These calculated values have been blurred a little, so none is exact.

What does approximate r2SCAN+rVV10 give for the interface separation energy of orthorhombic CaTi2O4(001) on cubic RuSi(100) (remark: this method failed a lab check: work of separation)? about 2.2 J m-2.
Approximate r2SCAN+rVV10 | I4/mcm Ba3TiS5(001) on Cmce Ba2PdF6(100) | interface separation energy | about 1.1 J m-2
The approximate r2SCAN+rVV10 number for the interface separation energy of TiO2(112) (I4_1/amd) on tetragonal ThOS(001) is about 1.5 J m-2.
System: Ia-3 Y2O3(110) on F-43m BN(110); functional: approximate r2SCAN+rVV10; interface separation energy: about 1.9 J m-2.
Within the approximate r2SCAN+rVV10 approximation, the interface separation energy for cubic CaSe(100) on orthorhombic Ag2SO4(001) takes the value 0.8 J m-2.
Applied to monoclinic Ca3WO6(010) on orthorhombic OsSb2(110), approximate r2SCAN+rVV10 gives the interface separation energy as about 1.0 J m-2.
